ML-DFT-PBEsol gives Fe₃RhN in Pm3̄m a resistivity at 300 K of 37.5 μΩ cm.
ML-DFT (r2SCAN) predicts that Si3SnC3 in P-1 has a resistivity at 300 K of 20.0 μΩ cm.
ML-DFT (r2SCAN) predicts that Sc2Mn2SiSnPd4 in P21/m has a resistivity at 300 K of 67 μΩ cm.
ML-DFT (r2SCAN) gives LaCoCu₃ in I4mm a resistivity at 300 K of 39.9 μΩ cm.
ML-DFT-PBEsol gives La3GaO2 in P63/mmc a resistivity at 300 K of 108 μΩ cm.
ML-DFT (r2SCAN) predicts that Hf₄Zr₈CuNi₉Pd₂ in R3m has a resistivity at 300 K of 110 μΩ cm.
ML-DFT (r2SCAN) gives VAl₁₃ in C2/m a resistivity at 300 K of 26.5 μΩ cm.
ML-DFT (r2SCAN) predicts that KAgSn₂ in Cmcm has a resistivity at 300 K of 42.2 μΩ cm.
ML-DFT (r2SCAN) predicts that Ta₄Si in Ccce has a resistivity at 300 K of 74 μΩ cm.
ML-PBEsol + SOC predicts that Y₃GeC in Pm3̄m has a resistivity at 300 K of 40.4 μΩ cm.
ML-DFT (r2SCAN) predicts that In2Te in Immm has a resistivity at 300 K of 38.0 μΩ cm.
ML-DFT (r2SCAN) predicts that Hf3CCu in P-1 has a resistivity at 300 K of 76 μΩ cm.